Machine-learning estimates, not calculations

ML-r2SCAN predicts that chlorine hopping via vacancies in ZrSiO4 (space group I41/amd) (zircon-type, on O's site, paired with a vacancy of O, charge +3) has a long-range migration barrier of 2.66 eV.